Estimates, from a fitted model

# ML-estimated Debye temperature [kelvin]; ML-estimated mean atomic volume [Å³]; ML-estimated highest phonon frequency [cm⁻¹]; ML-estimated thermal conductivity [W/mK]; ML-estimated bulk modulus [GPa]
HfGeO | 400 14.19 443 18 183
YGePt | 280 19.09 234 15 133
DyOsSi₁.₂Sn₀.₈ | 290 18.78 386 9 139
Mn₂.₄₆Fe₀.₂Rh₅B₂ | 360 12.21 487 14 216
Nb₁.₆Ru₀.₄ | 360 16.95 255 54 211
HfMg3B2O8 (C2/m) | 600 10.01 1307 4.2 150
Y3Mn4Pt3 | 250 19.07 245 4.6 110
Zr₄SiSn₂GeC₂ | 360 17.64 567 15 122
SrP₉Pd₂ | 370 19.02 497 3.5 75
PtZnBa₃O₆ | 320 15.50 601 1.3 112
Nb₀.₇₉Zr₀.₂₁ | 240 19.05 213 19 149
TlBaF₃ | 180 20.8 338 1.0 34.3
Ge₀.₈Sn₀.₂Pd | 280 16.39 242 28 129
K2Ca(WO3)2 | 400 13.63 744 4.1 114
Zn₁₇Ca₂ | 360 16.45 250 34 74
Co₂Nb₄O₈ | 480 11.50 698 3.6 184
ZrGe3Ni2 | 410 14.96 290 11 146
BaAs₁₂Os₄ | 340 18.64 302 3.9 142
LaNi₂P₀.₄₄Ge₁.₅₆ | 330 16.82 297 15 115
PbPd₂Nd | 170 20.8 161 11 91
CuNbSeO | 280 14.80 544 2.5 115
RhGa₂ | 360 15.05 263 22 144
Mo₀.₉₄Re₀.₀₆ | 450 15.45 277 100 274
Ir₂MnB₂ | 300 10.86 656 12 263